crystal & space group & system & functional & remark & result \\
\hline
BaSi$_{2}$ (barium disilicide) & I4$_{1}$/amd, No. 141 & (112) facet & ML-BEEF-vdW, on RPBE's structures & - & BEEF-vdW hydrogen adsorption energy E$_{ads}$ -0.2 eV \\
ZnGeO$_{3}$ (zinc metagermanate) & Pnma, No. 62 & Zn$_{\mathrm{Ge}}$ defect & an ML model of the study of a defect (r2SCAN, against HSE06's band edges) & further charges may be stable & ΔH$_{f}$ of the defect at E$_{F}$ = E$_{VBM}$ + E$_{g}$/2 in its most favorable growth limit 2.2 eV \\